Output of a DFT surrogate for possibly hypothetical materials

When RhCuSb2 in P-6m2 is calculated with ML-DFT (r2SCAN), the phonon-limited resistivity at 300 K is 18.2 μΩ cm.